Surrogate-model predictions

[ML-estimated r²SCAN+rVV10] TiNiSn(100) covered by Mg3NF3(100): work of separation = 1.38 J m⁻²
[ML-estimated r²SCAN+rVV10] Fm-3m Na2Te(110) on R-3m B6P(10-11): work of separation = 1.16 J m⁻²
[ML-estimated r²SCAN+rVV10] Fm-3m CoSi2(111) on Pnma Nb2C(100): work of separation = 3.4 J m⁻²
[ML-estimated r²SCAN+rVV10] As2Te3(001) covered by Cu(110) (remark: this method failed a lab check: work of separation): work of separation = 1.64 J m⁻²
[ML-estimated r²SCAN+rVV10] CaCO3(10-11) covered by SnWO4(010): work of separation = 0.6 J m⁻²
[ML-estimated r²SCAN+rVV10] ScAlN2(110) [wurtzite (10-10)] covered by YB2(11-20) (remark: this method failed a lab check: work of separation): work of separation = 2 J m⁻²
[ML-estimated r²SCAN+rVV10] P21/m TaSe3(10-1) on Pbcn W2C(101): work of separation = 1.9 J m⁻²
[ML-estimated r²SCAN+rVV10] I41/amd HfSiO4(101) on Cmce P(010): work of separation = 0.55 J m⁻²
[ML-estimated r²SCAN+rVV10] RbHoSe2(10-14) covered by NiSb2(010) (remark: this method failed a lab check: work of separation): work of separation = 0.4 J m⁻²
[ML-estimated r²SCAN+rVV10] Ni3Se2(11-20) covered by Al(111): work of separation = 3.27 J m⁻²
[ML-estimated r²SCAN+rVV10] AlN(0001)A covered by SrMg2N2(0001): work of separation = 2.39 J m⁻²
[ML-estimated r²SCAN+rVV10] CaMg2Bi2(0001) covered by rhombohedral MoS2(0001): work of separation = 0.43 J m⁻²
[ML-estimated r²SCAN+rVV10] Al3Sc(111) on HfN(001) (rock salt structure) (remark: this method has passed no lab check, and failed one on pairs that react): work of separation = 2.09 J m⁻²
[ML-estimated r²SCAN+rVV10] NaF(001)/Ir(111) interface (remark: this method failed a lab check: a work of adhesion's change between two substrates): work of separation = 0.48 J m⁻²
[ML-estimated r²SCAN+rVV10] LuIr2(111) covered by LaMg3(111): work of separation = 3.96 J m⁻²
[ML-estimated r²SCAN+rVV10] FeNi3(100) covered by Ta(100): work of separation = 4.72 J m⁻²